## AgNbO3 (Pmc2_1)
an ML model of an optimally tuned hybrid with spin-orbit coupling results
estimated energy band gap: 3.32 eV

## CaGe4S6 (P1)
ML-HSE06 results
estimated energy band gap: 1.92 eV

## Rb2PrI5 (Pnma)
ML-HSE06 results
remark: 4f levels left out
estimated energy band gap: 3.80 eV

## LiMg2AlF8 (P-421m)
ML-HSE06 results
estimated energy band gap: 9.78 eV

## Ge9Se6S10 (Pca2_1)
ML-HSE06 results
estimated energy band gap: 2.09 eV

## Rb2K4NaMg8Ga8NH2O2F48 (P1)
ML-HSE06 results
estimated energy band gap: 3.23 eV

## CuAgSnTe3 (P2_1/m)
ML-HSE06 results
estimated energy band gap: 0.00 eV

## Y5Ge4Te (Pmmn)
ML-HSE06 results
estimated energy band gap: 0.00 eV